ML-r2SCANh gives Ba$_3$NF$_3$ (P2$_1$/m, monoclinic) an ε$_∞$ of 3.42.

ML-r2SCAN+U+rVV10 and HSE06 predicts that AlFe2Cu2H4Cl18 (P-1) has an ε$_∞$ of 3.28.

ML-r2SCAN+rVV10 and PBEsol+U gives Tl4SiCS6 (P-1) an ε$_∞$ of 7.73.

ML-r2SCAN meta-GGA predicts that Ag2HgSiTeS3 (Cm) has a r2SCAN-calculated ε$_{inf}$ of 7.95.